amorphous arsenic-selenium-sulfur (43 at.% As, 52 at.% Se and 5 at.% S) by ML-r2SCAN+rVV10 (remark: a learned potential made the glass) -> density ρ 4.33 g cm⁻³
La(111) on Ti-ended PbTiO3(100) (tetragonal perovskite structure) by ML-r2SCAN+rVV10 (remark: this method failed a lab check) -> interfacial work of separation 2.48 J/m²
lithium aluminum hydride Li3AlH6 (space group P2_1/c), calculated at 300 K by ML-r2SCAN -> κ_lat without phonon-isotope scattering 4.4 W/mK
GeMoSe5 (space group P1) by ML-r2SCAN+rVV10 -> predicted E_gap 1.05 eV